About these data: all values are estimated by a machine-learned model of the named method and are neither calculated nor measured. Some random noise has been added.

Based on ML-estimated r2SCAN, the minimum segregation energy (interface minus semiconductor interior, at the most favourable site) for an extra Na atom between lattice sites sitting between the Lu3Si5 (AlB2 type with ordered vacancies) film and the Ge(110) surface (remark: an idealized interface) is estimated at -0.88 eV.
Using ML-estimated r2SCAN, we find that the segregation energy (best interface site versus semiconductor bulk, negative values favour pile-up) for the Te-on-Si substitution in the interfacial region of YCu5/Si(001) (remark: an idealized interface) is about -1.9 eV.
For reference, the ML-estimated r2SCAN solute segregation energy (energy with the dopant at its preferred interface site less that with it in the semiconductor) for an extra Ti atom between lattice sites at the boundary between Si(111) and a film of MoAl5 (remark: an idealized interface) is -1.19 eV.
Entry for interstitial O at the Si(111) face beneath a layer of Zn (hcp) (remark: an idealized interface): ML-estimated r2SCAN bulk-to-interface transfer energy (dopant energy at the best interface site minus that in the semiconductor) = -0.05 eV.
ML-estimated HSE06 predicts the interstitial binding energy (relative to the existing neutral cluster and a distant neutral interstitial, positive if bound) for interstitial F bound to the S2V cluster in silicon to be 3.1 eV.
The ML-estimated HSE06 value of the neutral-interstitial binding energy for the Zr_i defect bound to a vacant site bordered by one Ga in substitutional positions in silicon is 2.5 eV.
ML-estimated HSE06 predicts the defect-pair binding energy for a pair of adjacent defects in Si (Fd-3m) comprising the vanadium interstitial and H at a site normally held by Si (remark: all defects neutral) to be about 2.9 eV.
Within ML-estimated HSE06, the binding energy (separated minus paired, all defects neutral) for the Ru_Te substitutional defect and vanadium on the Te sublattice on neighbouring sites in monolayer MoTe2 comes to 0.9 eV.
Our ML-estimated HSE06 estimate of the pair binding energy for a defect pair in SiGe, ordered as zinc blende (the real alloy is random) with the C interstitial next to one Sc atom in place of a host Si atom (remark: all defects neutral) is 1.22 eV.
